Surrogate-model predictions

Q: What does estimated HSE06 hybrid DFT give for the Naᵢ-Naᵢ associate in silicon?
A: The E_b (positive = bound) for Fermi level at the valence band maximum is -0.36 eV.

Q: What does estimated HSE06 hybrid DFT give for the La_Zr-Si_O associate in baddeleyite (zirconium dioxide)?
A: The E_b (positive = bound) for Fermi level in the middle of the gap is 1.42 eV.

Q: What does ML-estimated HSE06 hybrid DFT give for a vacancy of Zr next to interstitial O in HfZrO4 in Pc (an ordered alloy)?
A: The E_b (positive = bound) for V_Zr⁻⁴ + Oᵢ⁰ → (V_Zr–Oᵢ)⁻⁴ is 1.28 eV.

Q: What does estimated HSE06 hybrid DFT give for the Cu_Hf-Ta_Hf associate in monoclinic hafnia in P2₁/c, monoclinic?
A: The E_b (positive = bound) for neutral defects is 4.06 eV.

Q: What does ML-estimated HSE06 hybrid DFT give for the Si_O-Ti_Al associate in corundum (aluminum oxide)?
A: The E_b (positive = bound) for Si_O⁰ + Ti_Al⁰ → (Si_O–Ti_Al)⁰ is 1.61 eV.

Task: estimate the surrogate HSE06 hybrid DFT result for the Y_Si-Fᵢ associate in low quartz (silica).
Answer: E_b (positive = bound) for neutral defects 1.78 eV

Q: What does ML-predicted HSE06 hybrid DFT give for the F_N-Sn_Ga associate in gallium nitride?
A: The E_b (positive = bound) for neutral defects is 1.11 eV.